| Crystal | Symmetry | System | Method | Solution energy E_sol (elemental solute reference) [eV] |
|---|---|---|---|---|
| Mg | Fm-3m | dilute W solute | ML-r²SCAN | 2.08 |